ML-HSE06 + spin-orbit coupling predicts that the interface of Al₀.₁₂₅In₀.₈₇₅P with AlSb₀.₁₂₅As₀.₈₇₅ (substrate: GaAs(001)) (remark: this method failed a lab check) has a conduction band offset E_c(AlAs₀.₈₇₅Sb₀.₁₂₅) − E_c(In₀.₈₇₅Al₀.₁₂₅P) of 0.08 eV.
ML-HSE06 + spin-orbit coupling predicts that the interface of Al₀.₀₆₂₅Ga₀.₉₃₇₅As₀.₅₆₂₅Sb₀.₄₃₇₅ with Cd₀.₄₃₇₅Mg₀.₅₆₂₅S₀.₅Se₀.₅ (substrate: MgSe₀.₂₅Te₀.₇₅(110)) (remark: this method failed a lab check) has a conduction band offset E_c(Cd₀.₄₃₇₅Mg₀.₅₆₂₅S₀.₅Se₀.₅) − E_c(Al₀.₀₆₂₅Ga₀.₉₃₇₅As₀.₅₆₂₅Sb₀.₄₃₇₅) of 0.41 eV.
ML-HSE06 + spin-orbit coupling gives the interface of In₀.₀₆₂₅Ga₀.₉₃₇₅As₀.₆₂₅Sb₀.₃₇₅ with Al₀.₁₈₇₅Ga₀.₈₁₂₅As₀.₈₇₅P₀.₁₂₅ (substrate: In₀.₁₈₇₅Al₀.₈₁₂₅As(001)) (remark: this method failed a lab check) a conduction band offset E_c(Al₀.₁₈₇₅Ga₀.₈₁₂₅As₀.₈₇₅P₀.₁₂₅) − E_c(In₀.₀₆₂₅Ga₀.₉₃₇₅As₀.₆₂₅Sb₀.₃₇₅) of 0.12 eV.
ML-HSE06 + spin-orbit coupling gives the interface of InP with In₀.₃₁₂₅Al₀.₁₈₇₅Ga₀.₅As (substrate: ZnSe(001)) (remark: this method failed a lab check) a conduction band offset E_c(In₀.₃₁₂₅Al₀.₁₈₇₅Ga₀.₅As) − E_c(InP) of 0.11 eV.
ML-HSE06 + spin-orbit coupling gives the interface of MgS with Zn₀.₄₃₇₅Hg₀.₅₆₂₅S (substrate: Ge(110)) (remark: this method failed a lab check) a conduction band offset E_c(Hg₀.₅₆₂₅Zn₀.₄₃₇₅S) − E_c(MgS) of -1.58 eV.
ML-HSE06 + spin-orbit coupling predicts that Si0.125Ge0.875/In0.625Al0.375P on Si0.5Ge0.5(001) (remark: this method failed a lab check) has a conduction band offset E_c(In₀.₆₂₅Al₀.₃₇₅P) − E_c(Si₀.₁₂₅Ge₀.₈₇₅) of 0.10 eV.
ML-HSE06 + spin-orbit coupling gives GaSb/Ga0.8125Al0.1875As0.625P0.375 on InAs(110) (remark: this method failed a lab check) a conduction band offset E_c(Ga₀.₈₁₂₅Al₀.₁₈₇₅As₀.₆₂₅P₀.₃₇₅) − E_c(GaSb) of -0.68 eV.
ML-HSE06 + spin-orbit coupling gives In0.25Al0.6875Ga0.0625As0.75P0.25/Ge on In0.5625Al0.4375P(001) (remark: this method failed a lab check) a conduction band offset E_c(Ge) − E_c(In₀.₂₅Al₀.₆₈₇₅Ga₀.₀₆₂₅As₀.₇₅P₀.₂₅) of -0.26 eV.
ML-HSE06 + spin-orbit coupling predicts that InAs0.9375Sb0.0625/Al0.6875Ga0.3125As0.1875Sb0.8125 on GaSb(001) (remark: this method failed a lab check) has a conduction band offset E_c(Al₀.₆₈₇₅Ga₀.₃₁₂₅As₀.₁₈₇₅Sb₀.₈₁₂₅) − E_c(InAs₀.₉₃₇₅Sb₀.₀₆₂₅) of 1.33 eV.
ML-HSE06 + spin-orbit coupling predicts that the interface of Al₀.₈₇₅In₀.₁₂₅P with AlP₀.₃₇₅As₀.₆₂₅ (substrate: GaAs(110)) (remark: this method failed a lab check) has a conduction band offset E_c(AlAs₀.₆₂₅P₀.₃₇₅) − E_c(In₀.₁₂₅Al₀.₈₇₅P) of 0.08 eV.
ML-HSE06 + spin-orbit coupling gives the interface of GaP₀.₃₇₅As₀.₆₂₅ with GaP₀.₁₂₅As₀.₈₇₅ (substrate: In₀.₁₂₅Ga₀.₈₇₅P(001)) (remark: this method failed a lab check) a conduction band offset E_c(GaAs₀.₈₇₅P₀.₁₂₅) − E_c(GaAs₀.₆₂₅P₀.₃₇₅) of -0.09 eV.
ML-HSE06 + spin-orbit coupling predicts that the interface of In₀.₃₇₅Ga₀.₆₂₅As₀.₈₁₂₅Sb₀.₁₈₇₅ with Cd₀.₅₆₂₅Hg₀.₄₃₇₅S (substrate: InP(001)) (remark: this method failed a lab check) has a conduction band offset E_c(Hg₀.₄₃₇₅Cd₀.₅₆₂₅S) − E_c(In₀.₃₇₅Ga₀.₆₂₅As₀.₈₁₂₅Sb₀.₁₈₇₅) of -0.38 eV.
ML-HSE06 + spin-orbit coupling predicts that the interface of Ge with Ge₀.₈₇₅Si₀.₁₂₅ (substrate: GaAs(001)) (remark: this method failed a lab check) has a conduction band offset E_c(Si₀.₁₂₅Ge₀.₈₇₅) − E_c(Ge) of 0.02 eV.
ML-HSE06 + spin-orbit coupling predicts that In0.8125Al0.1875As/AlAs0.25P0.75 on In0.4375Ga0.5625As(001) (remark: this method failed a lab check) has a conduction band offset E_c(AlAs₀.₂₅P₀.₇₅) − E_c(In₀.₈₁₂₅Al₀.₁₈₇₅As) of 0.21 eV.
ML-HSE06 + spin-orbit coupling gives the interface of In₀.₆₂₅Al₀.₃₇₅As₀.₉₃₇₅P₀.₀₆₂₅ with MgSe₀.₆₈₇₅S₀.₃₁₂₅ (substrate: In₀.₈₇₅Al₀.₁₂₅P(001)) (remark: this method failed a lab check) a conduction band offset E_c(MgS₀.₃₁₂₅Se₀.₆₈₇₅) − E_c(In₀.₆₂₅Al₀.₃₇₅As₀.₉₃₇₅P₀.₀₆₂₅) of 0.58 eV.
ML-HSE06 + spin-orbit coupling gives the interface of CdSe with MgS₀.₁₂₅Se₀.₄₃₇₅Te₀.₄₃₇₅ (substrate: CdTe(001)) (remark: this method failed a lab check) a conduction band offset E_c(MgS₀.₁₂₅Se₀.₄₃₇₅Te₀.₄₃₇₅) − E_c(CdSe) of 1.31 eV.